Machine-learning estimates, not calculations

* C-type Sc$_2$O$_3$, nearest-neighbor Mo$_\text{Sc}$–H$_\text{i}$ pair: ML-HSE association energy (Mo$_\text{Sc}$ (q = +1) + H$_\text{i}$ (q = -1) -> (Mo$_\text{Sc}$-H$_\text{i}$) (q = 0), energy cost of separating the pair) 0.77 eV
* anatase TiO$_2$ [I4$_1$/amd], nearest-neighbor In$_\text{Ti}$–Cl$_\text{i}$ pair: ML-HSE association energy (E$_F$ = E$_v$ + E$_g$/2, energy cost of separating the pair) 0.3 eV
* monoclinic ZrO2 [P21/c], Ca on Zr's site next to interstitial Fe: estimated HSE association energy (Fermi level at the host's own trapped hole's level, energy cost of separating the pair) 0.46 eV
* α-quartz SiO2 [P3221], Se on O's site next to interstitial K: surrogate HSE association energy (Se$_\text{O}$ (q = 0) + K$_\text{i}$ (q = +1) -> (Se$_\text{O}$-K$_\text{i}$) (q = +1), energy cost of separating the pair) 0.11 eV
* Cu$_2$O [Pn-3m], nearest-neighbor Hf$_\text{Cu}$–C$_\text{i}$ pair: ML-estimated HSE association energy (neutral defects, energy cost of separating the pair) 1.87 eV
* Si, nearest-neighbor Ga$_\text{Si}$–P$_\text{Si}$ pair: ML-estimated HSE association energy (n-type limit, E$_F$ = E$_c$, energy cost of separating the pair) 0.78 eV
* ordered Hf$_{0.5}$Zr$_{0.5}$O$_2$ [Pc], nearest-neighbor Te$_\text{O}$–Te$_\text{O}$ pair, atomically ordered alloy: ML-predicted HSE association energy (Te$_\text{O}$ (q = -2) + Te$_\text{O}$ (q = -1) -> (Te$_\text{O}$-Te$_\text{O}$) (q = -3), energy cost of separating the pair) 0.79 eV
* 2H-MoS$_2$ [P6$_3$/mmc], nearest-neighbor Ca$_\text{Mo}$–Mn$_\text{i}$ pair: ML-predicted HSE association energy (Ca$_\text{Mo}$ (q = -1) + Mn$_\text{i}$ (q = +2) -> (Ca$_\text{Mo}$-Mn$_\text{i}$) (q = +1), energy cost of separating the pair) 1.67 eV